Formula  Space group  Method  Remark  Minimum lattice thermal conductivity [W/(m K)]
hafnium arsenide (Hf5As4)  P-3m1  ML-r2SCAN  probably metallic, and in good metals electrons carry most of the heat  0.702
Ba2PdAu3Ga4 intermetallic  P-4m2  ML-r2SCAN  probably metallic, and in good metals electrons carry most of the heat  0.413
niobium copper boride (Nb3Cu5B2)  P4/mbm  ML-r2SCAN  probably metallic, and in good metals electrons carry most of the heat  1.32
Mg2Ir5Ge2P  P4/mbm  ML-r2SCAN  probably metallic, and in good metals electrons carry most of the heat  0.87
Gd2Zn3Ga2 intermetallic  C2/m  ML-r2SCAN  probably metallic, and in good metals electrons carry most of the heat  0.703
GaBiTe3P4  R-3m  ML-r²SCAN+rVV10  probably metallic, and in good metals electrons carry most of the heat  0.452
MnCoSnRu3Au5  P4/mmm  ML-r2SCAN  probably metallic, and in good metals electrons carry most of the heat  0.710
Ni11B2P4Rh3Se  P-62m  ML-r2SCAN  probably metallic, and in good metals electrons carry most of the heat  1.29